Estimates, from a fitted model

# ML-estimated second-order elastic constant C11 [GPa]; ML-estimated shear modulus [GPa]; ML-estimated thermal conductivity k [W m⁻¹ K⁻¹]
MgCr1.2Rh0.8O4: 270 70 7.0
TiRb2F6: 45 14.1 1.65
Co0.44Fe0.56Ga2O4: 250 71 4.94
V0.9Cr0.1: 260 49.9 24.7
Re0.41Ru0.59: 586 192 54
Rb3AsSe3: 25 7.1 0.67
Au2Ni2Ca3C4O16: 140 37.7 2.21
PbK4Se3: 31 8.2 1.00
TeO: 57 24.0 4.32
Al0.37Au0.63N: 280 74 17.3
Hf0.9Y0.1O1.909: 380 94 3.21
Ir2HoB2C: 340 75 20.7
NaNd0.04Pr0.96F4: 120 31.9 3.11
Ta0.2V0.8: 240 45.0 15.1